Calculated results with some random noise added

Compound, Space group, System, Theory, 3D migration energy barrier Em [eV]
CaF2 (calcium fluoride), "Fm-3m, #225", "vacancy-assisted diffusion of substitutional Zn on Ca sites, fluorite-type, charge state -2", approximate r2SCAN, 1.8
GaP (gallium phosphide), -, "Cl hopping between interstitial positions, charge state +1", approximate r2SCAN, 1.27